Calculated results with some random noise added

| Formula | Symmetry | System | Theory | Remark | Result |
|---|---|---|---|---|---|
| Hf0.5Zr0.5O2 in hafnia's polar orthorhombic form, with Hf and Zr in alternate (001) planes | - | Al_Zr substitutional defect immediately neighbouring the Y_Zr substitutional defect | approximate HSE06 | - | binding energy (positive if they attract) (Fermi level at mid-gap) -0.07 eV |
| diamond-cubic Ge | Fd-3m | first-neighbour pair formed by C on the Ge sublattice and substitutional Ga on the Ge site | approximate HSE06 | - | complex binding energy with E_F at mid-gap 0.34 eV |
| monoclinic HfO2 | - | C on O's site next to Nb on Hf's site | approximate HSE06 | - | binding energy associated with C_O(-2) + Nb_Hf(0) → C_O–Nb_Hf(-2) 0.27 eV |
| MgO | Fm-3m | substitutional F on the O site as a nearest neighbour of F occupying one O site | approximate HSE06 | - | binding energy (positive if they attract) (Fermi level at the valence band's top) -0.26 eV |
| monoclinic Ga2O3 | - | Fe on Ga's site next to interstitial H | approximate HSE06 | - | pair binding energy at total charge +2 -0.39 eV |
| fluorite CaF2 | - | complex of a single O atom replacing F and a vacancy on the F sublattice at nearest-neighbour separation | approximate HSE06 | - | binding energy evaluated at the conduction band's bottom -0.36 eV |
| InGaZnO4 | P2/m | complex of substitutional Si on the Ga sublattice and interstitial O, an ordered alloy | approximate HSE06 | - | complex binding energy for total charge +1 0.51 eV |
| HfSiO4 | I41/amd | P_Si-Si_Hf complex | approximate HSE06 | - | binding energy for all-neutral constituents 2.69 eV |
| cubic Sc2O3 | Ia-3 | Zr substituting for Sc paired with a vacancy left by a missing Sc atom at nearest-neighbour distance | approximate HSE06 | the host may rearrange around Zr_Sc–v_Sc(+1) | binding energy (positive if they attract) (Zr_Sc(+1) + v_Sc(0) → Zr_Sc–v_Sc(+1)) 0.46 eV |
| 4H-SiC | - | chlorine substituting for carbon next to a vacancy on the silicon site | approximate HSE06 | v_Si can rearrange into a lower defect | binding energy (positive if they attract) (Fermi level at the valence band's top) 3.07 eV |
| SiGe, ordered as zinc blende (the real alloy is random) | - | complex of P on the Ge site and substitutional Sb on the Si sublattice | approximate HSE06 | - | binding energy (positive if they attract) (P_Ge(+1) + Sb_Si(+1) + 2 e⁻ → P_Ge–Sb_Si(0)) 0.47 eV |
| zinc-blende InP | - | complex of substitutional Se on the P site and Sn occupying one In site at nearest-neighbour separation | approximate HSE06 | - | E_B (neutral) -0.17 eV |
| α-GaN | - | nearest-neighbor pair of substitutional Mg on the Ga sublattice and As at a N site | approximate HSE06 | As_N–Mg_Ga can rearrange into a lower defect | pair binding energy at total charge 0 0.84 eV |
| α-quartz SiO2 | P3221 | 1NN complex of As occupying one Si site with an extra O atom between lattice sites | approximate HSE06 | - | energy lowering upon pairing, As_Si(0) + O_i(-1) → As_Si–O_i(-1) 3.64 eV |
| α-quartz GeO2 | P3121 | interstitial H beside N substituting for O | approximate HSE06 | - | binding energy (positive if they attract) (N_O(-1) + H_i(+1) → N_O–H_i(0)) 3.06 eV |
| anatase TiO2 | - | V_O-H_i complex | approximate HSE06 | - | energy lowering upon pairing, v_O(+2) + H_i(+1) → v_O–H_i(+3) -0.51 eV |